Machine-learning estimates, not calculations

Formula  Space group  System  Theory  Remark  E(4+/3+) - E<sub>VBM</sub> [eV]
monoclinic HfO2  P21/c  Mo on Hf's site next to W on Hf's site  estimated HSE06  shallow levels aren't counted  2.21